Estimates for ideal, clean interfaces

When Re (0001)/Sr-terminated SrVO3 (001) is calculated with estimated r2SCAN+rVV10 (remark: this method has passed no lab check, and failed one on pairs that react), the work of separation is 1.18 J/m².

When C2/m Ni3Sn4(100) on Pm-3m VRh3(100) is calculated with estimated r2SCAN+rVV10, the work of separation is 3.62 J/m².

We ran estimated r2SCAN+rVV10 on Be (0001)/C54-structured TiSi2 (001) (remark: this method has passed no lab check, and failed one on pairs that react) and found that its work of separation is 2.72 J/m².

We ran estimated r2SCAN+rVV10 on LaMg (100) (Pm-3m) grown on Ir (110) (Fm-3m) and found that its work of separation is 4.74 J/m².

When V2AlC (0001) (P63/mmc) grown on Ta2Ni (101) (I4/mcm) is calculated with estimated r2SCAN+rVV10, the work of separation is 5.18 J/m².

When P63mc CdS(10-10) on Pnma SnS(100) is calculated with estimated r2SCAN+rVV10, the work of separation is 0.42 J/m².

We ran estimated r2SCAN+rVV10 on I4/mcm Mo5Si3(100) on I4/mmm TaNi2(001) and found that its work of separation is 4.78 J/m².

When NbO (100) (Pm-3m) grown on ZnAl2Te4 (100) (I-4) is calculated with estimated r2SCAN+rVV10 (remark: this method failed a lab check: work of separation), the work of separation is 1.58 J/m².

We ran estimated r2SCAN+rVV10 on VB2 (10-12) (P6/mmm) grown on Ir3Ge7 (100) (Im-3m) and found that its work of separation is 3.24 J/m².

When Ti2GaC (0001) (P63/mmc) grown on Zr5Si3 (0001) (P63/mcm) is calculated with estimated r2SCAN+rVV10, the work of separation is 4.1 J/m².

We ran estimated r2SCAN+rVV10 on AgInSe2 (101) (I-42d) grown on MgCl2 (0001) (P-3m1) and found that its work of separation is 0.15 J/m².

When Fm-3m GdSb(100) on I4/m Ti5Te4(110) is calculated with estimated r2SCAN+rVV10, the work of separation is 0.96 J/m².

We ran estimated r2SCAN+rVV10 on LiTl (110) (Pm-3m) grown on NiSi2 (110) (Fm-3m) and found that its work of separation is 1.32 J/m².

When YH2 (110) (Fm-3m) grown on AuZn (100) (Pm-3m) is calculated with estimated r2SCAN+rVV10, the work of separation is 2.14 J/m².

When ErMg (110) (Pm-3m) grown on SrH2 (100) (Pnma) is calculated with estimated r2SCAN+rVV10 (remark: this method failed a lab check: work of separation), the work of separation is 1.24 J/m².

When WSi2 (001) (I4/mmm) grown on CrB4 (100) (Pnnm) is calculated with estimated r2SCAN+rVV10, the work of separation is 4.52 J/m².